Values estimated by a neural network for known or invented materials.

1. Fd-3m ZnGa2O4(111) on Pm-3m Ca3BiN(110): ML-r2SCAN+rVV10 (remark: this method failed a lab check) interfacial work of separation 2.85 J/m2
2. Sc3Bi2As (P-3m1): ML-r2SCAN+rVV10 bulk modulus 74 GPa
3. hafnium diboride (HfB<sub>2</sub>) (P6/mmm), (0001) face: ML-r²SCAN r²SCAN adsorption energy of O -2.92 eV
4. Pm-3m VRh3(111) on Pca21 ZrO2(110): ML-r2SCAN+rVV10 (remark: this method failed a lab check) interfacial work of separation 2.29 J/m2
5. GaAs/AlAs0.125P0.875 on AlAs0.125P0.875(001): ML-HSE06+SOC (remark: this method failed a lab check) ΔE<sub>v</sub> (GaAs relative to AlAs<sub>0.125</sub>P<sub>0.875</sub>) 1.19 eV
6. Hf<sub>2</sub>ScNb<sub>2</sub>C<sub>4</sub> (C2/c), (22-1) face: ML-r²SCAN work function Φ 3.69 eV
7. Ce<sub>2</sub>SnO<sub>6</sub> (C2/m), (201) face: ML-r²SCAN valence band maximum below the vacuum level 6.80 eV
8. Y<sub>3</sub>Ni<sub>2</sub>Si<sub>2</sub> (Immm): ML-r²SCAN plasma frequency 2.76 eV
9. interface between a-Al<sub>0.6</sub>Si<sub>0.4</sub>O<sub>1.24</sub>N<sub>0.31</sub> and 1L WSe<sub>2</sub>: ML-r2SCAN with hybrid band edges (remark: a learned potential made the glass; this method failed a lab check) ΔE<sub>c</sub> (Al<sub>0.6</sub>Si<sub>0.4</sub>O<sub>1.24</sub>N<sub>0.31</sub> relative to WSe<sub>2</sub>) 1.47 eV
10. HoFe2Ti2 (I4/mmm): ML-r²SCAN bulk modulus 93 GPa
11. Rb2PtCl6(111) with a CuAu(110) overlayer: ML-r2SCAN+rVV10 with HSE06 band edges (remark: this method failed a lab check) Schottky barrier Φ<sub>n</sub> 0.55 eV
12. LSO (Lu<sub>2</sub>SiO<sub>5</sub>) (C2/c): ML-HSE06 electronic dielectric constant 3.15
13. Ge<sub>8</sub>As<sub>52</sub>Te<sub>40</sub> glass (at.%): ML-r2SCAN+D3 (remark: a learned potential made the glass) estimated electronic band gap ignoring tail states 1.10 eV
14. Li2Mn2InGaI8 (P21/m): ML-r2SCAN+U+rVV10 effective mass of holes 1.30 m_0
15. SrZr0.25Ge0.75O3/SrTiO3 on LSAT(001): an ML model of a dielectric-dependent hybrid+SOC (remark: this method failed a lab check) ΔE<sub>v</sub> (SrZr<sub>0.25</sub>Ge<sub>0.75</sub>O<sub>3</sub> relative to SrTiO<sub>3</sub>) -0.33 eV
16. HfSc<sub>4</sub>O<sub>8</sub> (Cmmm), (101) face: ML-r2SCAN+U+rVV10 valence band maximum below the vacuum level 6.54 eV